Crystal	Symmetry	System	Method	Result
orthorhombic Sr2FeInO5	Cmc2_1	for T = 300 K	ML-r2SCAN+U	lattice contribution to thermal conductivity in the isotopically pure limit 4 W/mK
monoclinic K2SnBS2O9	C2	for T = 300 K	ML-r2SCAN meta-GGA	lattice contribution to thermal conductivity in the isotopically pure limit 0.7 W/mK
tetragonal Si15C13O4	I-4m2	for T = 300 K	ML-r2SCAN meta-GGA	lattice contribution to thermal conductivity in the isotopically pure limit 160 W/mK
trigonal K3MoO5	P-3m1	for T = 300 K	ML-r2SCAN+U	lattice contribution to thermal conductivity in the isotopically pure limit 0.8 W/mK
monoclinic Sn2TeSeS2	P2_1/c	for T = 300 K	ML-r2SCAN+rVV10	lattice contribution to thermal conductivity in the isotopically pure limit 2.8 W/mK
monoclinic Hg2MgSe3	Cc	-	ML-r2SCAN meta-GGA	mean κ_lat at room temperature with no phonon–isotope scattering (r2SCAN phonon BTE) 0.5 W/mK
trigonal Sr2Al2S5	P-3m1	-	ML-r2SCAN+rVV10	mean κ_lat at room temperature with no phonon–isotope scattering (r2SCAN phonon BTE) 7 W/mK
tetragonal C3H6ClNO	P4mm	-	ML-r2SCAN meta-GGA	mean κ_lat at room temperature with no phonon–isotope scattering (r2SCAN phonon BTE) 2.0 W/mK
tetragonal NaCu2VS4	P-42m	temperature: 300	ML-r2SCAN meta-GGA	mean κ_lat at room temperature with no phonon–isotope scattering (r2SCAN phonon BTE) 2.5 W/mK
trigonal Ga2Al4O9	P-3c1	temperature: 300	ML-r2SCAN meta-GGA	mean κ_lat at room temperature with no phonon–isotope scattering (r2SCAN phonon BTE) 16 W/mK
tetragonal LaInO2Te	I4mm	temperature: 300	ML-r2SCAN meta-GGA	mean κ_lat at room temperature with no phonon–isotope scattering (r2SCAN phonon BTE) 4 W/mK
triclinic Al4HgSeSn2S8	P1	for T = 300 K	ML-r2SCAN meta-GGA	lattice contribution to thermal conductivity in the isotopically pure limit 1.3 W/mK
orthorhombic KSrP	Pnma	for T = 300 K	ML-r2SCAN meta-GGA	lattice contribution to thermal conductivity in the isotopically pure limit 1.7 W/mK
monoclinic TlInS2	C2/c	temperature: 300	ML-r2SCAN meta-GGA	mean κ_lat at room temperature with no phonon–isotope scattering (r2SCAN phonon BTE) 0.7 W/mK
SrYCuBSe4	Pm	at 300 K	ML-r2SCAN+rVV10	lattice contribution to thermal conductivity in the isotopically pure limit 0.9 W/mK
tetragonal Sr8AuSb5	I-4	-	ML-r2SCAN meta-GGA	mean κ_lat at room temperature with no phonon–isotope scattering (r2SCAN phonon BTE) 1.0 W/mK
tetragonal H2SbP	I-42d	for T = 300 K	ML-r2SCAN meta-GGA	lattice contribution to thermal conductivity in the isotopically pure limit 5 W/mK
tetragonal BaHgSe	P4/nmm	for T = 300 K	ML-r2SCAN+rVV10	lattice contribution to thermal conductivity in the isotopically pure limit 0.8 W/mK
trigonal HoScMo2Br2O8	P3	-	ML-r2SCAN meta-GGA	mean κ_lat at room temperature with no phonon–isotope scattering (r2SCAN phonon BTE) 1.3 W/mK
Mg2ZrAl2O7	R3m	-	ML-r2SCAN meta-GGA	mean κ_lat at room temperature with no phonon–isotope scattering (r2SCAN phonon BTE) 14 W/mK
orthorhombic SrCaPb	Pnma	-	ML-r2SCAN meta-GGA	mean κ_lat at room temperature with no phonon–isotope scattering (r2SCAN phonon BTE) 1.6 W/mK
trigonal MgTiWO6	P-31c	-	ML-r2SCAN meta-GGA	mean κ_lat at room temperature with no phonon–isotope scattering (r2SCAN phonon BTE) 5 W/mK
triclinic FeAlV2O8	P-1	for T = 300 K	ML-r2SCAN+U	lattice contribution to thermal conductivity in the isotopically pure limit 6 W/mK
Li9Ga4Cu3Ge8S24	P-4	temperature: 300	ML-r2SCAN+rVV10	mean κ_lat at room temperature with no phonon–isotope scattering (r2SCAN phonon BTE) 4 W/mK